Estimated by a model fitted to DFT

| Formula | Functional | Work of separation [J/m2] |
|---|---|---|
| monoclinic BiSe2(10-1) on top of orthorhombic CaBr2(010) | ML-predicted r2SCAN+rVV10 | 0.57 |
| Fd-3m YIr2(111) on P-6m2 WC(10-10) | ML-predicted r2SCAN+rVV10 | 4.04 |